Estimates, from a fitted model

# ML-estimated fundamental gap [eV]; ML-estimated room-temperature thermal conductivity [W/(m K)]
FeTi2(SN)2 0.82 4.66
SeF4 5.94 1.28
Tl1.94Na0.06Cu2SnS4 1.42 0.67
Li3Mg3Al2AsP4 2.01 3.86
SmCrNi2Te2O11 2.33 2.88
Co3NaNi2O6 2.03 6.2
LiBaN 1.24 2.05
Pb0.7Sn0.3S 0.77 0.69
Cd3As1.3P0.7 0.19 1.61
AlGaTe2 1.63 3.61
Nd0.15La1.85FeSbO7 2.23 2.65
Rb2SnI5.48Cl0.52 1.33 0.384
KB2S6 3.16 2.36
Br3Cl3Cs2Sn 3.52 0.58
cubic CdSe0.17Te0.83 (F-43m) 1.42 2.37
SrCu2Se2 2.00 1.29